Formula & Symmetry & Theory & Remark & Result \\
\hline
a-ZrO2 with a largely disordered SrCr overlayer, with 2 O/nm² at the interface & - & ML-DFT-r2SCAN & a learned potential made the glass; this method failed a lab check & gate electrode EWF 3.50 eV \\
(0001)-oriented Sn8Cu7Cs surface & P-3m1 & ML-r2SCAN+rVV10 & - & vacuum work function 2.04 eV \\